Output of a DFT surrogate

[ML-r2SCAN] NiRu3Al4 (space group Cm): plasma energy = 4.38 eV
[ML-r2SCAN] Ta3Pd–amorphous HfO2 interface (remark: a learned potential made the glass; this method failed a lab check): EWF = 3.82 eV
[ML-HSE06 + SOC] In0.25Ga0.75Sb/In0.125Al0.875As0.5625Sb0.4375 on InAs(110) (remark: this method failed a lab check): ΔEc (In0.125Al0.875As0.5625Sb0.4375 relative to In0.25Ga0.75Sb) = 0.25 eV
[ML-r2SCAN+rVV10 with HSE06 band edges] monolayer MoSi2N4 on TiTe2 (remark: this method failed a lab check): electron injection barrier = 1.36 eV